# Neural-network predictions for known or invented materials (not calculations)

[ML-DFT (r2SCAN)] V9Cu21W5Se36 (space group Cmm2): charge-current spin polarization P_j = 77 %
[ML-DFT (r2SCAN)] HfZrPd (space group Pbam): reflectivity (450 nm) = 52 %
[ML-hybrid DFT (HSE06)] Cs2GeBr6 (space group Fm-3m): estimated E_g^dir = 1.8 eV
[ML-r²SCAN+rVV10 shifted to the HSE06 gap] RaB2S4 (space group R-3): direct-transition absorption onset at α = 1 × 10⁴ cm⁻¹ = 4.0 eV
[ML-DFT (r2SCAN)] Sr2NiRh3Ge4 (space group P-4m2): interband imaginary permittivity ε″ at 0.75 eV = 56
[ML-r²SCAN+rVV10] bcc Cs(100) deposited on post-perovskite CaPtO3(001): minimum distance across the interface d_min = 2.6 Å
[ML-r²SCAN shifted to the HSE06 gap+SOC] BaInCdF7 (space group Cm): estimated offset of the absorption onset above the band gap = 0.48 eV
[ML-hybrid DFT (HSE06)] BaCo2O4 (space group P21/m): estimated E_g^dir = 3.5 eV
[ML-DFT (r2SCAN)] Mg2VRh5B2 (space group P4/mbm): interband imaginary permittivity ε″ at 0.75 eV = 40
[ML-DFT (r2SCAN)] Fe2Co3Si4 (space group C2/m): T_lum (film thickness 10 nm) = 28 %
[ML-DFT (r2SCAN)] YLaAgGe (space group F-43m): reflectance R(λ_dip) = 45 %
[ML-DFT (r2SCAN)] GaOCl (space group P41212), at 300 kelvin: median v_g (heat carriers) = 2.6 km/s
[ML-r²SCAN with HSE06 band edges] BaTm2C2 (space group P-3m1), interstitial carbon (remark: further charges may be stable; 4f levels left out): (0/-1) CTL below the CBM = 0.2 eV
[ML-r²SCAN+rVV10] Dy2NH2 (space group P-3m1): density of electronic states at ε_F = 0.20 per eV per atom
[ML-DFT (r2SCAN)] MnCu3I8O24 (space group P-1): vibrational free energy at 50 K = 62 meV atom⁻¹
[ML-HSE06+SOC] junction between CdSe and Zn0.4375Cd0.5625Se0.1875Te0.8125 grown on InP(001): estimated band gap of Zn0.4375Cd0.5625Se0.1875Te0.8125 = 1.3 eV
[ML-DFT (r2SCAN)] Ti2Nb2Au (space group I4/mmm): density of electronic states at ε_F = 0.9 per eV per atom
[ML-r²SCAN, against HSE06's band edges] InAlN2 (space group Pna21), tin at the nitrogen position: distance of the deepest charge transition level from the closer band edge = 1.1 eV
[ML-r²SCAN+rVV10] Mg2CdTe2S (space group Cmc21): vibrational free energy at 50 K = 30 meV atom⁻¹
[ML-r²SCAN+rVV10] Be2GeSiAs4 (space group I-4): vibrational free energy at 600 K = -83 meV atom⁻¹
[ML-DFT (r2SCAN)] La3Ir2Zn3 (space group P-62m): bandwidth of hyperbolic dispersion = 0.00 eV
[ML-DFT (r2SCAN)] AlGa9As9P (space group P3): polaron binding energy for holes = 7 meV
[ML-r²SCAN+U shifted to the HSE06 gap] ZrMnGa2O7 (space group C2/m): real refractive index (589 nm) = 2.2
[ML-DFT (r2SCAN)] ScNi3Ag2 (space group P6/mmm): lowest plasmon frequency = 8 eV